According to ML-r²SCAN, Zr3Ga3Cu10Au12 (P-4) has a formation energy with spin-orbit coupling of -0.23 eV/atom.
At the ML-r²SCAN level, orthorhombic Y$_3$Ge$_9$SbRuW$_3$ (Pmmm) shows an interband ε2 (0.75 eV) of 31.5.
At the ML-r2SCAN with HSE06 band edges level, a Hf atom occupying an Y lattice site in X1-Y$_2$SiO$_5$ (remark: further charges may be stable) shows a transition level below conduction band (0/-1) of 0.60 eV.
At the ML-r²SCAN level, monoclinic Ga$_9$Ni$_3$Ca$_2$ (C2/c) shows a rms Fermi velocity of 5.85 ×10⁵ m/s.
At the ML-r²SCAN level, cubic AlPtFeZn (F-43m) shows an interband ε2 (5 eV) of 7.33.
According to ML-r2SCAN+rVV10, triclinic LiC$_{10}$NF$_{14}$ (P-1) has a predicted gap slope with log volume of 0.11 eV.
At the ML-r²SCAN level, orthorhombic U$_6$CGa$_{14}$ (Cmce) shows an elastic constant (C66) of 60.2 GPa.
At the ML-r2SCAN+rVV10 level, orthorhombic CaK$_2$IBr$_3$ (Immm) shows an electron density of states mass of 0.41 m_e.